# Machine-learning estimates for materials that may not exist

C11H13N5 [P-1, #2] | ML-r²SCAN+rVV10 | estimated smallest valence-to-conduction band separation at the same k-point 3.91 eV
CrBiF6 [R-3], at 300 K | ML-r²SCAN+U | heat-capacity-weighted anharmonic phonon linewidth as a percentage of frequency 5.22